NaTaO3 (sodium tantalum oxide) (P-1, #2) was studied in ML-HSE06, where its refractive index equals 1.81.
Within ML-r2SCAN, the Hf-Mg-Sc-Ni compound Hf2MgSc3Ni4 (P4/mbm, #127) is found to have an interband ε2 (2 eV) of 17.0.
Within ML-r2SCAN, Pd5Bi2Te2 (palladium bismuth telluride) (C2/m, #12) is found to have a reflectance (633 nm) of 61.3 %.
Within ML-r2SCAN, the Y-Zr-Mn-Al compound YZrMnAl3 (P63mc, #186) is found to have a largest spin moment within a sphere of 3.56 μB.
Ba2Sr2LaCeSe2 (Cmcm, #63) was studied in ML-r2SCAN+rVV10, where its Young's modulus equals 32.0 GPa.
Within ML-r2SCAN+rVV10, BaPd2Ge (barium palladium germanide) (I41/amd, #141) is found to have a sunlight absorbed by an opaque piece of 49.8 %.
Ni3(PBr4)2 (P21/c) was studied in ML-r2SCAN+U, where its vibrational free energy (50 K) equals 27.9 meV/atom.
the Ag-Mg-Al compound AgMg3Al (P21/m, #11) was studied in ML-r2SCAN, where its permittivity at 633 nm (ε1) equals -28.4.